Estimates, from a fitted model

compound | ML-estimated enthalpy of formation [eV per atom]
copper cobalt cesium sulfide (Cu0.8Co1.2CsS2) = -0.77
CeGa3 = -0.59
Mn3Co2Mo3C2O15 = -1.83
Sn2Br2O = -1.08
rubidium magnesium hydride = -0.35
Ca3TiBr10 = -1.96
MgSe6O13 = -1.09
hexagonal CI3 [P6_3/m] = 0.34
CsF4Tb = -3.96
In7Sc3 intermetallic = -0.48
tetragonal Ce5Ir3 intermetallic [P4/ncc] = -0.72
orthorhombic lanthanum manganese nitride (La2MnN3) [Immm] = -1.38
CoLa0.8O2.992Sm0.2 = -2.59
V7Ta intermetallic = -0.05
YV2 intermetallic = 0.04
CdH2Se2O8 = -0.99